At room temperature the ML-estimated static permittivity of O₉Te₃Tl₂ (space group P2₁/c) is approximately 39.